- junction between β-(Al$_{0.25}$Ga$_{0.75}$)$_2$O$_3$ and β-(Al$_{0.625}$Ga$_{0.375}$)$_2$O$_3$, (001) orientation, at the in-plane lattice constant of β-AlIn$_{0.25}$Ga$_{0.75}$O$_3$: an ML model of a dielectric-dependent hybrid + SOC (remark: this method failed a lab check) hole barrier from the first layer into the second 0.21 eV